At the ML-r2SCAN + SOC level, As6MgO24Ti4 (R-3) shows a conduction-band spin-splitting coefficient α of 0.0000 eV Å.